Ag6Au4Y in P-6m2
functional: ML-DFT (r2SCAN)
Fermi-surface rms average of vF: 7.79 ×10⁵ m/s

Hf2Ge in P6_3/mmc
functional: ML-DFT (r2SCAN)
widest gap in the phonon density of states: 6 1/cm

BaSc2(SO3)4 in P-1
functional: ML-DFT (r2SCAN)
Fröhlich coupling constant α for holes: 10.2

Sr2TeS in R-3m
functional: ML-r²SCAN+rVV10
atomization energy per atom with SOC: 4.51 eV atom⁻¹

AuSc2As in Amm2
functional: ML-DFT (r2SCAN)
imaginary part of the dielectric constant due to interband transitions at 3 eV: 12.9

MnSr2GeO6 in P2/c
functional: ML-r²SCAN+U
phonon free energy Fph(298 K): 35 meV atom⁻¹

Ca(001)/V2C(111) interface
functional: ML-r²SCAN+rVV10
interface distance d_int: 1.58 Å

Sn2Be4O7 in P6_3mc
functional: ML-DFT (r2SCAN)
modulus of elasticity: 233 GPa

AuFe2Sr5 in I4/mcm
functional: ML-DFT (r2SCAN)
density of states at the Fermi energy including spin-orbit interaction: 0.68 per eV per atom

HfFeO3F in P2_1/m
functional: ML-r²SCAN+U
maximum spin moment within an atomic sphere: 3.96 μB

Ag2BaSiS4 in I222
functional: ML-hybrid DFT (HSE06)
sub-bandgap reflectance: 0.155

Al4La9 in I4/m
functional: ML-DFT (r2SCAN)
Fermi-surface rms average of vF: 2.32 ×10⁵ m/s

Ca2SiB2O7 in P-421m, (100) surface
functional: ML-DFT (r2SCAN)
estimated surface bandgap Eg: 5.44 eV

Rh4Ca2SSi4 in Fmmm
functional: ML-DFT (r2SCAN)
imaginary relative permittivity (2nk) at 633 nm: 15.1

BiCd3Au4Sr2 in P-4m2
functional: ML-DFT (r2SCAN)
imaginary part of the dielectric constant due to interband transitions at 3 eV: 5.68

Ga4Sc5La in P4/mmm
functional: ML-DFT (r2SCAN)
optical dielectric constant (real part, 633 nm): -4.0

Cu4Mg9Y11 in Cmmm
functional: ML-DFT (r2SCAN)
imaginary part of the dielectric constant due to interband transitions at 2 eV: 14.8

AlAgNiCo2 in P4/mmm
functional: ML-DFT (r2SCAN)
charge-current spin polarization Pj: 65 %

SrAuSiGa2 in Imm2
functional: ML-DFT (r2SCAN)
remark: probably metallic, and in good metals electrons carry most of the heat
theoretical minimum κL: 0.619 W/mK

ZrBAu2 in Pmmn
functional: ML-DFT (r2SCAN)
R at λ = 450 nm: 47.4 %

HfIn2CaO6 in P2_1/c
functional: ML-DFT (r2SCAN)
maximum polar LO phonon wavenumber: 686 1/cm

Gd6FeS10 in P-1
functional: ML-r²SCAN+rVV10
crystal binding energy relative to isolated atoms: 5.73 eV atom⁻¹

Mn2PtO6 in Pbcn
functional: ML-r²SCAN+U
modulus of elasticity: 314 GPa

Co3Al2SiGe in I4/mmm
functional: ML-DFT (r2SCAN)
remark: probably metallic, and in good metals electrons carry most of the heat
theoretical minimum κL: 1.51 W/mK

In2Ga7CaSi2 in C2/m
functional: ML-DFT (r2SCAN)
atomization energy per atom with SOC: 3.04 eV atom⁻¹

MnY5Te4 in I4/mmm
functional: ML-r²SCAN+rVV10
R at λ = 633 nm: 30.2 %

ZrTiGeN in P-3m1
functional: ML-DFT (r2SCAN)
R at λ = 450 nm: 52.0 %

C24H16Cl2Cu2N2O2 in P-1
functional: ML-r²SCAN+rVV10 shifted to the HSE06 gap
optical anisotropy Δn in the long-wavelength limit: 0.61

La2NiGa2 in Cmcm
functional: ML-DFT (r2SCAN)
spin polarisation P(EF): 9 %

Au2SnIn3Ca in Pmma
functional: ML-r²SCAN+rVV10
crystallographic density Dx: 8.85 g/cm3

PbScP in P2_1/m
functional: ML-DFT (r2SCAN)
smallest principal plasma frequency: 2.00 eV

NbTeMo2SeS4 in P3m1
functional: ML-r²SCAN+rVV10
elastic constant C13: 10 GPa